Estimated by a model fitted to DFT

ML-estimated r2SCAN+rVV10 predicts that a film of cubic Ta3Al2C(110) on HfO2(110) (Pca21) (remark: this method failed a lab check: work of separation) has a work per unit area to separate the interface into two free surfaces of 2.51 J/m^2. ML-estimated r2SCAN+rVV10 predicts that a film of hexagonal WC(10-10) on cubic SrF2(110) (remark: this method failed a lab check: work of separation) has a work per unit area to separate the interface into two free surfaces of 0.5 J/m^2. ML-estimated r2SCAN+rVV10 predicts that a film of tetragonal MnIr(110) on tetragonal La2O2Te(101) (remark: this method failed a lab check: work of separation) has a work per unit area to separate the interface into two free surfaces of 1.28 J/m^2. ML-estimated r2SCAN+rVV10 predicts that a film of tetragonal Ta2B(101) on hexagonal Ti2GaN(0001) has a work per unit area to separate the interface into two free surfaces of 4.57 J/m^2. ML-estimated r2SCAN+rVV10 gives a film of tetragonal Ti5Se4(100) on tetragonal Ca4P2O(001) (remark: this method failed a lab check: work of separation) a work per unit area to separate the interface into two free surfaces of 0.4 J/m^2. ML-estimated r2SCAN+rVV10 predicts that a film of orthorhombic AlGaN2(010) [wurtzite (10-10)] on monoclinic SnNb2O6(100) has a work per unit area to separate the interface into two free surfaces of 0.77 J/m^2. ML-estimated r2SCAN+rVV10 predicts that Fm-3m Co(100) on Fm-3m Pb(110) has a work per unit area to separate the interface into two free surfaces of 2.33 J/m^2. ML-estimated r2SCAN+rVV10 predicts that Ccce AuSn4(110) on Pm-3m KTaO3(110) (remark: this method failed a lab check: work of separation) has a work per unit area to separate the interface into two free surfaces of 0.64 J/m^2.